Machine-learning estimates, not calculations

Crystal & Case & Functional & Result \\
\hline
polar orthorhombic HfO2 & interstitial Mn in the first coordination shell of substitutional Ti on the Hf site & surrogate HSE06 & binding energy associated with Ti_Hf(0) + Mn_i(+3) → Ti_Hf–Mn_i(+3) 0.77 eV \\
theta-Al2O3 & complex of Li on the Al site and N on the O site & surrogate HSE06 & binding energy of the -2 complex 0.02 eV \\
4H-SiC & interstitial Fe next to interstitial N & ML-estimated HSE06 & binding energy (positive if they attract) (Fermi level at the valence band's top) 0.41 eV \\